Estimates, from a fitted model

# ML-estimated refractive index; ML-estimated Vickers hardness H_V [HV]; ML-estimated band gap [electron-volts]; ML-estimated bulk modulus [GPa]; ML-estimated volume per atom [Å³ per atom]
Ni2 O3 is 3.00, 1300, 0.9, 180, 9.3
H1 S2 Sb1 is 2.96, 100, 2.1, 19, 20
F3 H4 N1 Sr1 is 1.45, 130, 8.1, 36, 9.8
NaAlH2GeO5 is 1.58, 490, 5.7, 56, 11.1
NbCu2.91Tl0.09Te4 is 3.19, 280, 1.4, 33, 26
ZnSb2H24O18 is 1.57, 62, 5.0, 30, 8.6
Ag2 Ca1 O4 Si1 is 1.95, 450, 2.8, 100, 13.2
Cd1 O1 P1 Tm1 is 2.96, 597, 1.9, 100, 17.7
Tl<sub>1.61</sub>K<sub>0.39</sub>SrSe<sub>2</sub>O<sub>8</sub> is 1.78, 210, 4.1, 39, 16.5
Co1 Cs4 I6 is 1.81, 58, 3.0, 11, 47
NaEuO2 is 1.92, 517, 3.5, 90, 14.4
Zn<sub>0.32</sub>Cu<sub>0.68</sub>GeN<sub>2</sub> is 2.60, 1300, 1.9, 160, 11.5
SmFN0.21Br0.79 is 1.99, 350, 2.1, 49, 21
As1 Ca1 H1 O4 is 1.66, 360, 5.3, 67, 12.3
Ag1 C1 F6 K2 is 1.39, 120, 4.9, 32, 15.8
Ag1 Hg1 I4 K2 is 2.06, 44, 2.6, 14, 38
Ba1 Br2 H12 S6 (P321) is 1.77, 73, 4.0, 11, 17.3
Fe2CCl2O3 is 1.77, 260, 3.6, 40, 15.7
Ca1 Cl6 Fe2 H8 S4 is 1.82, 150, 3.0, 24, 16.7
Mn2 Nb2 O12 S3 is 1.87, 450, 2.9, 56, 13.4
NaTaWS6 is 2.81, 210, 1.4, 26, 22
Al2 Mg1 O8 Si2 is 1.55, 1000, 7.9, 110, 12.6
Cr2 H12 O12 Sr3 is 1.71, 290, 3.2, 52, 9.3
S<sub>0.63</sub>Se<sub>0.37</sub> is 2.38, 54, 2.2, 11, 26